Approximate values from a learned model (not calculations)

When YNi3 on top of Si(001), with interfacial Te is calculated with ML-r2SCAN with HSE06 band edges (remark: this method failed a lab check), the n-type Schottky barrier is 0.3 eV.

We ran ML-r2SCAN with HSE06 band edges on Pd2As on Si(111), with segregated Ir (remark: this method failed a lab check) and found that its n-type Schottky barrier is 0.6 eV.

We ran ML-r2SCAN with HSE06 band edges on NbRh3 on top of H-terminated diamond(111) (remark: this method failed a lab check) and found that its n-type Schottky barrier is 4.4 eV.

When HfC on top of AlGaAs2(110) is calculated with ML-r2SCAN with HSE06 band edges (remark: this method failed a lab check), the n-type Schottky barrier is 0.7 eV.